Task: estimate the ML-HSE06 with spin–orbit coupling result for GaAs0.1875Sb0.8125/AlAs0.1875P0.8125 on In0.75Al0.25P(001) (remark: this method failed a lab check).
Answer: hole barrier from the first layer into the second 1.51 eV